Output of a DFT surrogate for known or invented materials.

| crystal | functional | remark | electron injection barrier [eV] |
|---|---|---|---|
| α-Ga2O3(11-20) with a Nb4N5 overlayer | ML-r2SCAN with HSE06 band edges | this method failed a lab check | 0.5 |
| 4H-SiC(000-1) with a MgGa2 overlayer | ML-r2SCAN with HSE06 band edges | this method failed a lab check | 1.8 |
| H-terminated diamond(001) with an YCo3 overlayer | ML-r2SCAN with HSE06 band edges | this method failed a lab check | 3.4 |
| Si(111) with an AuGa overlayer, with interfacial Y | ML-r2SCAN with HSE06 band edges | this method failed a lab check | 0.5 |
| CdSe(0001) with a Pt2Te3 overlayer | ML-r2SCAN with HSE06 band edges | this method failed a lab check | 0.2 |
| BeCo on AlGaAs2(110) | ML-r2SCAN with HSE06 band edges | this method failed a lab check | 0.7 |
| IrGa on ZnO(000-1) | ML-r2SCAN with HSE06 band edges | this method failed a lab check | 0.0 |
| Pd3Pb on α-Ga2O3(0001) | ML-r2SCAN with HSE06 band edges | this method failed a lab check | 1.8 |
| VH2 on Ga2AsP(001) | ML-r2SCAN with HSE06 band edges | this method failed a lab check | 0.9 |
| Si(111) with a CuAl2 overlayer | ML-r2SCAN with HSE06 band edges | this method failed a lab check | 0.6 |
| Si(110) with a ScCu2Ga overlayer | ML-r2SCAN with HSE06 band edges | this method failed a lab check | 0.3 |
| AlAs(001) with a ScGa3 overlayer | ML-r2SCAN with HSE06 band edges | this method failed a lab check | 0.6 |
| RhPb2 on Si(110) | ML-r2SCAN with HSE06 band edges | this method failed a lab check | 0.6 |
| GaP(001) with an AuZn overlayer | ML-r2SCAN with HSE06 band edges | this method failed a lab check | 1.4 |
| H-terminated diamond(110) with a V2B3 overlayer | ML-r2SCAN with HSE06 band edges | this method failed a lab check | 4.9 |
| SiGe(001) with a HfAl3 overlayer | ML-r2SCAN with HSE06 band edges | this method failed a lab check | 0.5 |